# Neural-network predictions for possibly hypothetical materials (not first-principles results)

Q: What does ML-DFT-r2SCAN give for the europium neodymium sulfide Eu₂Nd₂S₅ in P1̄?
A: The shear modulus is 31.6 GPa.

Task: estimate the ML-DFT-r2SCAN result for Zn₂Si₂Sb₃P in F4̄3m.
Answer: shear modulus 37.2 GPa

Q: What does ML-r²SCAN+rVV10 give for MgPd3O7 in R-3?
A: The shear modulus is 42.7 GPa.

Task: estimate the ML-DFT-r2SCAN result for the calcium nickel antimonide CaNiSb in C222.
Answer: shear modulus 37.4 GPa

Task: estimate the ML-DFT-r2SCAN result for Li₂Ca₉MgMnO₁₃ in P1̄.
Answer: shear modulus 77 GPa

Task: estimate the ML-r²SCAN+rVV10 result for Sn4Si2Se3S5 in P1.
Answer: shear modulus 12.4 GPa

Q: What does ML-DFT-r2SCAN give for LaSc₃ intermetallic in P6₃/mmc?
A: The shear modulus is 24.7 GPa.

Q: What does ML-DFT-r2SCAN give for the strontium manganese zirconium oxide Sr₂₄MnZr₅O₃₆ in P3̄?
A: The shear modulus is 54 GPa.

Task: estimate the ML-DFT-r2SCAN result for RbYTe2 in P63/mmc.
Answer: shear modulus 18.2 GPa

Q: What does ML-DFT-r2SCAN give for Na3CuNi4O8 in P1?
A: The shear modulus is 71 GPa.

Q: What does ML-DFT-r2SCAN give for Th₂SiN₂ in I4/mmm?
A: The shear modulus is 42.9 GPa.

Task: estimate the ML-DFT-r2SCAN result for Li4Ca3Ti2N6 in C2/c.
Answer: shear modulus 62 GPa

Q: What does ML-DFT-r2SCAN give for Sc₃TcGa₂ intermetallic in Cmmm?
A: The shear modulus is 54 GPa.

Q: What does ML-DFT-r2SCAN give for YHg₈ intermetallic in I4/mmm?
A: The shear modulus is 6.4 GPa.

Task: estimate the ML-DFT-r2SCAN result for Ca₂Si₃Al in R3̄m.
Answer: shear modulus 45.5 GPa

Q: What does ML-DFT-r2SCAN give for the rhenium iron boride Re₃Fe₂₀B₆ in Fm3̄m?
A: The shear modulus is 101 GPa.